Compound, Symmetry, Method, Wavelength (dip in reflectance) [nm]
K4PaPu3S8 (potassium protactinium plutonium sulfide), #166, ML-r2SCAN meta-GGA, 615